Mg3ZnPt3Au [R3m]; ML-r2SCAN meta-GGA; bulk modulus: 132 GPa